Estimates, from a fitted model

ML-estimated second-order elastic constant C13 [GPa]:
RbC3 is 9.4
TlO2 is 106
CaIF is 13.9
NiTiGeB (No. 194) is 116
TaPt0.2Se1.8 (P63/mmc) is 36.5
In0.8Ni0.2 is 41.8
SO is 5.2
NaKO3 is 16.8
Se₀.₀₅Li₀.₉₅B₁.₉₇ is 32.2
SnCO₃ is 14.0
Ge₀.₉Si₀.₁O₂ is 44.5
Ni₂GdB₂As is 118
CdRhF5 is 47.1
P₀.₈Ge₀.₂ is 20.1
GeSeO is 9.4
Tm0.2Er0.8 is 24.6
Yb₆SeO₁₂ is 89
CdSe0.73O0.27 is 48.3
InAsS₄ (No. 82) is 22.2
Sn₃TlF₁₅ is 15.6
Pt₃SnO₇ is 170
BaBrCl is 21.9
Gd₀.₅Ho₀.₅ is 23.3
C3Li is 20.8